Estimates, from a fitted model

For each compound: ML-estimated bandgap [eV]; ML-estimated Debye temperature Θ_D [K]; ML-estimated volume per atom [Å³]; ML-estimated thermal conductivity [W/(m K)]
CsLaCd₀.₄Sr₀.₆Te₃ = 2.17 137 40.6 0.61
Na2B2GeTe6 = 1.24 146 29.0 1.05
CrPb₀.₉₉Sr₀.₀₁O₄ = 2.29 249 14.76 1.69
Cu2GeSe1.1S1.9 = 1.41 289 19.69 1.54
CuZn₂Ga₀.₈Al₀.₂Se₄ = 1.93 270 22.2 3.58
Eu(AuS)2 = 1.70 155 22.6 1.35
CsBaF₃ = 9.84 220 23.5 1.55
ZnGaClO₂ = 4.37 331 15.24 4.91